Machine-learning estimates, not calculations

Compound  Method  Remark  Work of separation per unit area [J m-2]
WSi2(101) [I4/mmm]/Hf3Te2(001) [I4/mmm] stack  ML-r2SCAN+rVV10  -  0.45
HfTe5(010) [Cmcm]/SrF2(111) [Fm-3m] stack  ML-r2SCAN+rVV10  this method failed a lab check: work of separation  0.19
Pd4Se(001) [P-421c]/K3OI(100) [Pm-3m] stack  ML-r2SCAN+rVV10  this method failed a lab check: work of separation  1.76
TmIn3(111) [Pm-3m]/ZnS(10-10) [P63mc] stack  ML-r2SCAN+rVV10  this method failed a lab check: work of separation  0.96
Ti3InN(100) [Pm-3m]/Sr3Sn2O7(100) [Cmcm] stack  ML-r2SCAN+rVV10  this method failed a lab check: work of separation  1.57
P2/c ScNbO4(110) on Fd-3m Ca2Nb2O7(110)  ML-r2SCAN+rVV10  -  1.13
P6/mmm NbB2(10-11) on Pm-3m ThTe(110)  ML-r2SCAN+rVV10  -  2.11
P6/mmm LaCu2(10-11) on Pm-3m LaMg(100)  ML-r2SCAN+rVV10  -  1.83